Machine-learning estimates, not calculations

- Nb₅Si₃(110) [I4/mcm] on ZnV₂O₆(201) [C2/m]: surrogate r2SCAN+rVV10 (remark: this method failed a lab check: work of separation) work of separation 2.97 J/m^2
- Ge(100) [Fd-3m] on AgGaS₂(101) [I-42d]: surrogate r2SCAN+rVV10 work of separation 1 J/m^2
- YIr₂(111) [Fd-3m] on WS₂(0001) [P6₃/mmc]: surrogate r2SCAN+rVV10 (remark: this method failed a lab check: work of separation) work of separation 1.64 J/m^2
- Pm-3m Ni3Si(110) on I4/mcm Fe2B(101): surrogate r2SCAN+rVV10 work of separation 5.34 J/m^2
- RuAl(110) [Pm-3m] on GeSe(100) [Pnma]: surrogate r2SCAN+rVV10 (remark: this method failed a lab check: work of separation) work of separation 1.77 J/m^2
- TiGa₃(001) [I4/mmm] on Na₂Te(111) [Fm-3m]: surrogate r2SCAN+rVV10 (remark: this method failed a lab check: work of separation) work of separation 0.57 J/m^2
- Bi₁₂GeO₂₀(100) [I23] on RbAlF₄(001) [P4/mbm]: surrogate r2SCAN+rVV10 work of separation 0.27 J/m^2
- Immm Ti3B4(001) on Fd-3m NdMg2(111): surrogate r2SCAN+rVV10 work of separation 2.16 J/m^2
- P63/mmc Ru2B3(10-11) on Fm-3m Cu(111): surrogate r2SCAN+rVV10 work of separation 3.68 J/m^2
- Pd(100) [Fm-3m] on AgInS₂(110) [I-42d]: surrogate r2SCAN+rVV10 (remark: this method failed a lab check: work of separation) work of separation 2.21 J/m^2
- YH₂(110) [Fm-3m] on GeS(001) [Pnma]: surrogate r2SCAN+rVV10 (remark: this method failed a lab check: work of separation) work of separation 1.59 J/m^2
- Fm-3m ScSb(100) on I-4 ZnGa2Te4(100): surrogate r2SCAN+rVV10 (remark: this method failed a lab check: work of separation) work of separation 0.4 J/m^2
- TaSi₂(0001) [P6₄22] on ZrRh₃(111) [Pm-3m]: surrogate r2SCAN+rVV10 work of separation 5.16 J/m^2
- P42/mnm IrO2(100) on P4/mmm MnIr(110): surrogate r2SCAN+rVV10 work of separation 3.86 J/m^2
- Nb₂GaC(0001) [P6₃/mmc] on BeTe(110) [F-43m]: surrogate r2SCAN+rVV10 (remark: this method failed a lab check: work of separation) work of separation 2.26 J/m^2
- Pm-3m YbIn(110) on P-62m NaO(10-10): surrogate r2SCAN+rVV10 (remark: this method failed a lab check: work of separation) work of separation 1.45 J/m^2